crystal & symmetry & functional & hole mass [m_e] \\
\hline
Na$_3$TlCl$_4$ & Pmmm & ML-r2SCAN+rVV10 & 0.68 \\
Y$_3$AsSe$_6$ & Cmc2$_1$ & ML-r2SCAN & 1.00 \\
Ag6Br18KRb2Rh3 & R-3 & ML-r2SCAN & 3.8 \\
RhVO$_4$·H$_2$O & C2/c & ML-r2SCAN & 2.40 \\
CaMnSnO$_4$ & Pmc2$_1$ & ML-r2SCAN+U & 6.4 \\
CaAl$_2$As$_2$ & P2/m & ML-r2SCAN & 0.38 \\
BaSbO$_2$I & Cmcm & ML-r2SCAN+rVV10 & 2.17 \\
YbTlH$_6$O$_6$ & P$\bar{1}$ & ML-r2SCAN+rVV10 & 9.7 \\
BaMnO6SrW & F-43m & ML-r2SCAN & 5.6 \\
Tl$_3$Mg$_2$CdF$_9$ & Fdd2 & ML-r2SCAN & 2.64 \\
Na$_6$OSBr$_2$ & Fm$\bar{3}$m & ML-r2SCAN & 6.4 \\
C$_{18}$H$_{15}$BrN$_2$O$_2$ & P$\bar{1}$ & ML-r2SCAN+rVV10 & 9.2 \\